Surrogate-model predictions

[ML-HSE06 hybrid DFT] Zn3TeSe2 (Cc), Al on Zn's site (remark: further charges may be stable): trap level E_t − E_v (+1/0) = 2.26 eV